{"formula": "melt-quenched amorphous Bi/Lu-doped TiO2 (9 cation % Bi and 7 cation % Lu)", "xc": "ML-r2SCAN", "remark": "a learned potential made the glass", "static dielectric constant": 31}
{"formula": "melt-quenched amorphous Mg-Al-Si-O (cation ratio Mg:Al:Si = 34:33:33)", "xc": "ML-r2SCAN", "remark": "a learned potential made the glass", "static dielectric constant": 7.3}
{"formula": "melt-quenched amorphous Zr-Al-O (cation ratio Zr:Al = 65:35)", "xc": "ML-r2SCAN", "remark": "a learned potential made the glass", "static dielectric constant": 19}
{"formula": "amorphous Si65Al30Ca5 oxynitride with 39% N", "xc": "ML-r2SCAN", "remark": "a learned potential made the glass", "static dielectric constant": 7.4}
{"formula": "melt-quenched amorphous Bi-Ta-O (cation ratio Bi:Ta = 67:33)", "xc": "ML-r2SCAN", "remark": "a learned potential made the glass", "static dielectric constant": 27}
{"formula": "melt-quenched amorphous Si-K-O (cation ratio Si:K = 61:39)", "xc": "ML-r2SCAN", "remark": "a learned potential made the glass", "static dielectric constant": 5.9}
{"formula": "melt-quenched amorphous IGTO (In:Ga:Sn = 41:37:22)", "xc": "ML-r2SCAN", "remark": "a learned potential made the glass", "static dielectric constant": 14}
{"formula": "melt-quenched amorphous Si-B-P-O (cation ratio Si:B:P = 42:35:23)", "xc": "ML-r2SCAN", "remark": "a learned potential made the glass", "static dielectric constant": 4.0}
{"formula": "amorphous Al69Hf31 oxynitride with 18% N", "xc": "ML-r2SCAN", "remark": "a learned potential made the glass", "static dielectric constant": 13}
{"formula": "melt-quenched amorphous Zn-W-Si-In-O (cation ratio Zn:W:Si:In = 50:19:17:14)", "xc": "ML-r2SCAN", "remark": "a learned potential made the glass", "static dielectric constant": 12}
{"formula": "melt-quenched amorphous germanium-silicon-tellurium-selenium (9 at.% Ge, 27 at.% Si, 10 at.% Te and 54 at.% Se)", "xc": "ML-r2SCAN", "remark": "a learned potential made the glass", "static dielectric constant": 7.4}
{"formula": "melt-quenched amorphous germanium-silicon-carbon (7 at.% Ge, 66 at.% Si and 27 at.% C, 2.400 g/cm3)", "xc": "ML-r2SCAN", "remark": "a learned potential made the glass", "static dielectric constant": 17}
{"formula": "amorphous In93Cu4W3 oxide", "xc": "ML-r2SCAN", "remark": "a learned potential made the glass", "static dielectric constant": 17}
{"formula": "amorphous Cu87Pb13 oxide", "xc": "ML-r2SCAN", "remark": "a learned potential made the glass", "static dielectric constant": 15}
{"formula": "amorphous lanthanum-gallium-germanium (69 at.% La, 26 at.% Ga and 5 at.% Ge)", "xc": "ML-r2SCAN", "remark": "a learned potential made the glass", "static dielectric constant": 22}
{"formula": "amorphous Sb22Si5Ga73", "xc": "ML-r2SCAN", "remark": "a learned potential made the glass", "static dielectric constant": 23}
{"formula": "amorphous Si62Y35Li3 oxide", "xc": "ML-r2SCAN", "remark": "a learned potential made the glass", "static dielectric constant": 9}
{"formula": "melt-quenched amorphous Hf-Zr-Al-Sr-O (cation ratio Hf:Zr:Al:Sr = 41:32:16:11)", "xc": "ML-r2SCAN", "remark": "a learned potential made the glass", "static dielectric constant": 18}
{"formula": "melt-quenched amorphous Sr-Al-Ta-O (cation ratio Sr:Al:Ta = 39:35:26)", "xc": "ML-r2SCAN", "remark": "a learned potential made the glass", "static dielectric constant": 12}
{"formula": "melt-quenched amorphous strontium-nitrogen-oxygen (49 at.% Sr, 44 at.% N and 7 at.% O, 2.537 g/cm3)", "xc": "ML-r2SCAN", "remark": "a learned potential made the glass", "static dielectric constant": 16}
{"formula": "melt-quenched amorphous zinc-antimony-tellurium (8 at.% Zn, 47 at.% Sb and 45 at.% Te)", "xc": "ML-r2SCAN", "remark": "a learned potential made the glass", "static dielectric constant": 40}
{"formula": "amorphous Ge8Te63P29", "xc": "ML-r2SCAN", "remark": "a learned potential made the glass", "static dielectric constant": 27}
{"formula": "a-Si40H32C19N9 (2.032 g/cc)", "xc": "ML-r2SCAN", "remark": "a learned potential made the glass", "static dielectric constant": 7.2}
{"formula": "melt-quenched amorphous Zr-Al-La-Si-O (cation ratio Zr:Al:La:Si = 41:32:16:11)", "xc": "ML-r2SCAN", "remark": "a learned potential made the glass", "static dielectric constant": 17}
{"formula": "melt-quenched amorphous Hf-Ta-W-O (cation ratio Hf:Ta:W = 55:27:18)", "xc": "ML-r2SCAN", "remark": "a learned potential made the glass", "static dielectric constant": 16}
{"formula": "amorphous C35Si42N14O9 at 2.547 g/cm³", "xc": "ML-r2SCAN", "remark": "a learned potential made the glass", "static dielectric constant": 10}
{"formula": "amorphous Fe22Zr16As3Se59", "xc": "ML-r2SCAN", "remark": "a learned potential made the glass", "static dielectric constant": 17}
{"formula": "melt-quenched amorphous silicon-tellurium (66 at.% Si and 34 at.% Te)", "xc": "ML-r2SCAN", "remark": "a learned potential made the glass", "static dielectric constant": 13}
{"formula": "melt-quenched amorphous Si-Mg-Te-B-O (cation ratio Si:Mg:Te:B = 48:35:10:7)", "xc": "ML-r2SCAN", "remark": "a learned potential made the glass", "static dielectric constant": 6.8}
{"formula": "melt-quenched amorphous magnesium-gallium-selenium (22 at.% Mg, 15 at.% Ga and 63 at.% Se)", "xc": "ML-r2SCAN", "remark": "a learned potential made the glass", "static dielectric constant": 11}
{"formula": "amorphous B62In38 oxide", "xc": "ML-r2SCAN", "remark": "a learned potential made the glass", "static dielectric constant": 9}
{"formula": "melt-quenched amorphous Hf14.8Si12.5Ba7.2Zr3.4O48.3N13.6", "xc": "ML-r2SCAN", "remark": "a learned potential made the glass", "static dielectric constant": 14}